Surrogate-model predictions

According to surrogate r2SCAN+rVV10, PrB6 (111) covered by Cu (100) has an interface separation energy of 2.3 J m⁻².
According to surrogate r2SCAN+rVV10, GaAsO4 (0001) covered by AlPO4 (0001) has an interface separation energy of 2.3 J m⁻².
According to surrogate r2SCAN+rVV10, Pm-3m Ba3SnO(100) on Pm-3m ZrRu(110) has an interface separation energy of 1.9 J m⁻².
At the surrogate r2SCAN+rVV10 level, Nb2GaC (10-10) covered by Ti2InN (10-10) shows an interface separation energy of 4.1 J m⁻².
According to surrogate r2SCAN+rVV10, Cs2Se3 (110) covered by Mo (110) (remark: this method failed a lab check: work of separation) has an interface separation energy of 1.8 J m⁻².
At the surrogate r2SCAN+rVV10 level, Ti2InN (0001) covered by Ni3N (10-11) shows an interface separation energy of 4.8 J m⁻².
According to surrogate r2SCAN+rVV10, CuMnAs (100) covered by PdCoO2 (0001) has an interface separation energy of 4.2 J m⁻².
According to surrogate r2SCAN+rVV10, Sc2Si2O7 (010) covered by Ba2TiO4 (001) has an interface separation energy of 1.4 J m⁻².